Surrogate-model predictions

## ZrO2, interstitial Al atoms in the +3 charge state, monoclinic
surrogate r2SCAN results
long-range migration barrier: 2.19 eV

## polar orthorhombic HfO2, N_O-V_O complex
surrogate HSE06 results
remark: shallow levels aren't counted
thermodynamic charge transition level (0/-1) from the valence band: 4.17 eV

## 4H-silicon carbide (space group P6_3mc, no. 186), substitutional Ti impurity at the Si site paired with a substitutional vanadium impurity at the Si site
ML-estimated HSE06 results
pairing energy (positive if bound) for (Ti_Si–vanadium_Si)⁺¹ from Ti_Si⁰ + vanadium_Si⁺¹: 0.19 eV

## tetragonal SrTiO3, substitutional sodium on the strontium sublattice paired with substitutional antimony on the strontium sublattice
ML-predicted HSE06 results
pair binding energy for a Fermi level at the conduction band's bottom: -0.1 eV

## beta-Ga2O3 (space group C2/m), Hf_Ga-Ni_i complex
ML-HSE06 results
binding energy (positive if they attract) (Hf_Ga(+1) + Ni_i(0) → Hf_Ga–Ni_i(+1)): 0.05 eV

## α-Al2O3, nearest-neighbor pair of a vacant Al site and substitutional B on the Al sublattice
ML-estimated HSE06 results
remark: shallow levels aren't counted
energy of the +2/+1 transition above the valence band top: 0.75 eV

## bixbyite In2O3 (space group Ia-3), Mo substituting for In and a single Al atom replacing In on neighbouring sites
estimated HSE06 results
remark: shallow levels aren't counted
energy of the +2/+1 transition above the valence band top: 2.43 eV

## C (space group Fd-3m), substitutional H on the C sublattice next to a P atom occupying a C site
surrogate HSE06 results
equilibrium binding energy at the conduction band's bottom: 4.8 eV

## diamond-cubic Ge (space group Fd-3m), Ga_Ge-O_i complex
ML-HSE06 results
binding energy for Ga_Ge(-1) + O_i(0) → Ga_Ge–O_i(-1): 0.12 eV

## hexagonal BN, Be interstitial beside F in place of one N atom
surrogate HSE06 results
remark: shallow levels aren't counted
transition level for -1/-2 relative to the VBM: 5.37 eV

## Si (space group Fd-3m), vacancy-mediated cobalt diffusion, diamond-cubic, on Si's site, paired with a vacancy of Si, charge 0
ML-estimated r2SCAN results
hopping barrier for long-range diffusion: 1.17 eV

## wurtzite GaN, extra, interstitial K atom beside S on the N site
estimated HSE06 results
binding energy (positive if they attract) (Fermi level at the valence band's top): -0.45 eV

## zinc-blende GaAs, H_i-O_i pair
ML-predicted HSE06 results
binding energy (Fermi level at the conduction band's bottom): 0.28 eV

## wurtzite AlN (space group P63mc), Si at an Al site next to Zn substituting for Al
ML-HSE06 results
binding energy (positive if they attract) (Fermi level at the valence band's top): 0.03 eV

## HfZrO4 (space group Pc), Sr on Hf's site next to a vacancy of Hf, an ordered alloy
ML-predicted HSE06 results
remark: shallow levels aren't counted
location of ε(-4/-6) above the valence band edge: 2.5 eV

## argutite (GeO2), one N atom in place of a host O atom and interstitial Na side by side
ML-estimated HSE06 results
fixed-charge binding energy (q = 0): 0.64 eV

## SnO (space group P4/nmm), Mo_i in the +3 charge state, tetragonal
surrogate r2SCAN results
diffusion barrier: 1.21 eV

## α-quartz SiO2, gallium on the oxygen site paired with magnesium replacing a silicon atom
surrogate HSE06 results
energy gain upon Ga_O(-1) + Mg_Si(-2) → Ga_O–Mg_Si(-3): -1.68 eV

## zinc-blende InP, Cu replacing an In atom next to Mo substituting for In
surrogate HSE06 results
equilibrium binding energy at the valence band's top: 0.76 eV

## anatase TiO2 (space group I41/amd), nearest-neighbor pair of Zn at a Ti site and B at a Ti site
surrogate HSE06 results
defect-pair binding energy for B_Ti(-1) + Zn_Ti(0) → B_Ti–Zn_Ti(-1): 0.77 eV

## cubic BAs (space group F-43m), Nb_B substitution next to Re in place of one B atom
surrogate HSE06 results
binding energy when E_F lies at the valence band's top: -0.94 eV